At the ML-DFT (r2SCAN) level, TiZnNa$_{2}$Te$_{4}$ [#82] shows an electronic permittivity by r2SCAN of 6.43.
According to ML-hybrid DFT (HSE06), In2Si6As5N5 [R3] has an electronic permittivity of 6.92.
According to ML-DFT (r2SCAN), Sn$_{2}$TiZrO$_{6}$ [#146] has an electronic permittivity by r2SCAN of 5.28.
According to ML-DFT (r2SCAN), Cu$_{10}$Ge$_{3}$Bi$_{2}$S$_{14}$ [#4] has an electronic permittivity of 10.9.
At the ML-r²SCAN and r²SCAN+rVV10 level, Rh$_{2}$Rb$_{4}$O$_{5}$ [#8] shows an electronic permittivity of 3.96.
According to ML-DFT (r2SCAN), ZnSr$_{4}$O$_{5}$ [#87] has an electronic permittivity of 3.82.
According to ML-DFT (r2SCAN), TiPbKCsO$_{4}$ [#146] has an electronic permittivity by r2SCAN of 3.33.
At the ML-hybrid DFT (HSE06) level, Cu$_{6}$Ti$_{6}$Ba$_{3}$Si$_{2}$O$_{22}$ [#2] shows an electronic permittivity of 4.40.
According to ML-HSE06, on the structure from r²SCAN, SnZr$_{2}$O$_{6}$ [#15] has an electronic permittivity in HSE06 of 4.32.
At the ML-PBEsol+U level, WGaNaO$_{5}$ [#15] shows an electronic permittivity of 4.44.
According to ML-DFT (r2SCAN), GaZnSrSbN$_{4}$ [#7] has an electronic permittivity by r2SCAN of 5.91.
At the ML-hybrid DFT (HSE06) level, V$_{2}$HfSe$_{4}$ [#8] shows an electronic permittivity of 9.5.
According to ML-hybrid DFT (HSE06), Ba2ScPaO6 [C2/m] has an electronic permittivity of 4.01.
At the ML-r²SCAN+U and HSE06 level, BaCo$_{2}$P$_{2}$O$_{8}$ [#148] shows an electronic permittivity of 3.09.
According to ML-DFT (r2SCAN), KZnBi3O6 [P-1] has an electronic permittivity of 4.47.
At the ML-DFT (r2SCAN) level, Zn$_{2}$AsN$_{3}$ [#36] shows an electronic permittivity by r2SCAN of 5.69.
According to ML-DFT (r2SCAN), ZrBi$_{2}$CaS$_{6}$ [#166] has an electronic permittivity of 8.7.
According to ML-r²SCANh, B2CdO4 [Cmce] has an electronic permittivity of 3.24.
According to ML-DFT (r2SCAN), Au$_{5}$Sn$_{2}$Ga$_{3}$Cr$_{2}$S$_{12}$ [#2] has an electronic permittivity by r2SCAN of 8.4.
According to ML-PBEsol+U, NaCeTi2O6 [Pmn21] has an electronic permittivity of 6.68.
At the ML-DFT (r2SCAN) level, Pd$_{2}$Y$_{2}$O$_{7}$ [#227] shows an electronic permittivity of 7.79.
At the ML-r²SCANh level, Ti$_{2}$PbBaO$_{6}$ [#38] shows an electronic permittivity of 5.15.
At the ML-r²SCAN and r²SCAN+rVV10 level, YGdNa$_{2}$Se$_{4}$ [#166] shows an electronic permittivity of 5.51.
According to ML-HSE06, on the structure from r²SCAN, Zn$_{2}$Te$_{3}$S$_{8}$ [#96] has an electronic permittivity in HSE06 of 7.86.